Properties predicted by machine learning (not first-principles results)

Calculations on a Se$_{\mathrm{Al}}$ center in CuAlSe$_{2}$ [P-4m2, No. 115] with ML-r2SCAN with HSE06 band edges (remark: further charges may be stable) yield an ε(0/−) − E$_{v}$ of 0.82 eV. With ML-r2SCAN+rVV10 with HSE06 band edges, we obtain for an As$_{\mathrm{S}}$ center in C$_{16}$H$_{14}$O$_{4}$S$_{2}$ [P-1, No. 2] (remark: further charges may be stable) an ε(0/−) − E$_{v}$ of 2.41 eV. Calculations on a H$_{\mathrm{i}}$ center in Ca$_{6}$Pd$_{5}$O$_{15}$ [C2, No. 5] with ML-r2SCAN with HSE06 band edges (remark: further charges may be stable) yield an ε(0/−) − E$_{v}$ of 1.98 eV. With ML-r2SCAN with HSE06 band edges, we obtain for a Ta$_{\mathrm{i}}$ center in Pb$_{4}$ScTa$_{3}$O$_{13}$ [R3m, No. 160] (remark: further charges may be stable) an ε(0/−) − E$_{v}$ of 3.25 eV. With ML-r2SCAN with HSE06 band edges, we obtain for an O$_{\mathrm{i}}$ center in Sr$_{8}$Al$_{10}$O$_{5}$(BO$_{3}$)$_{12}$ [P-1, No. 2] (remark: further charges may be stable) an ε(0/−) − E$_{v}$ of 2.63 eV. Calculations on a H$_{\mathrm{i}}$ center in CsRbBi$_{2}$O$_{4}$ [C2, No. 5] with ML-r2SCAN with HSE06 band edges (remark: further charges may be stable) yield an ε(0/−) − E$_{v}$ of 2.82 eV. With ML-HSE06, we obtain for a V$_{\mathrm{O}}$ center in SrBiO$_{2}$Cl [Cmcm, No. 63] (remark: further charges may be stable) an ε(0/−) − E$_{v}$ of 3.99 eV. Calculations on a Mg$_{\mathrm{Tl}}$ center in Tl$_{2}$GeS$_{3}$ [Cmc2$_{1}$, No. 36] with ML-r2SCAN with HSE06 band edges (remark: further charges may be stable) yield an ε(0/−) − E$_{v}$ of 1.54 eV. With ML-r2SCAN with HSE06 band edges, we obtain for a Mg$_{\mathrm{Al}}$ center in kappa-Al$_{2}$O$_{3}$ (remark: further charges may be stable) an ε(0/−) − E$_{v}$ of 1.81 eV. With ML-r2SCAN with HSE06 band edges, we obtain for a Cr$_{\mathrm{Mg}}$ center in Ba$_{3}$MgPtO$_{6}$ [R-3c, No. 167] (remark: further charges may be stable) an ε(0/−) − E$_{v}$ of 3.58 eV. With ML-r2SCAN+rVV10 with HSE06 band edges, we obtain for a C$_{\mathrm{Sb}}$ center in Ba$_{2}$MgBiSb [Cmc2$_{1}$, No. 36] (remark: further charges may be stable) an ε(0/−) − E$_{v}$ of 0.69 eV. Calculations on a Cd$_{\mathrm{Te}}$ center in Mg$_{3}$CdTe$_{4}$ [P-43m, No. 215] with ML-DD-RSH-CAM (remark: further charges may be stable) yield an ε(0/−) − E$_{v}$ of 2.88 eV. Calculations on a Ge$_{\mathrm{Se}}$ center in Cu$_{2}$HgSiSe$_{2}$S$_{2}$ [Fmm2, No. 42] with ML-r2SCAN with HSE06 band edges (remark: further charges may be stable) yield an ε(0/−) − E$_{v}$ of 0.92 eV. Calculations on N on O's site in KZn2(BO3)Cl2 [R32] with ML-r2SCAN with HSE06 band edges (remark: further charges may be stable) yield an ε(0/−) − E$_{v}$ of 3.22 eV. With ML-r2SCAN with HSE06 band edges, we obtain for a Mn$_{\mathrm{Sc}}$ center in Sc$_{2}$(CN$_{2}$)$_{3}$ [R-3c, No. 167] (remark: further charges may be stable) an ε(0/−) − E$_{v}$ of 2.17 eV. Calculations on a H$_{\mathrm{i}}$ center in K$_{2}$SI$_{6}$ [P2$_{1}$/c, No. 14] with ML-HSE06 (remark: further charges may be stable) yield an ε(0/−) − E$_{v}$ of 1.25 eV.